# Predictions of a model fitted to DFT for possibly hypothetical materials

| Formula | Space group | Theory | Absorption coefficient at 589 nm from direct transitions [per μm] |
|---|---|---|---|
| Bi5Co5Nb4 | I-4 | ML-r2SCAN shifted to the HSE06 gap | 39.2 |
| C15H16BrNO2S | P-1 | ML-r2SCAN+rVV10 shifted to the HSE06 gap | 0.0 |
| Rh3Ta2AuSb3 | Cc | ML-r2SCAN shifted to the HSE06 gap | 14.6 |
| C16H17IO3 | P-1 | ML-r2SCAN+rVV10 shifted to the HSE06 gap | 0.0 |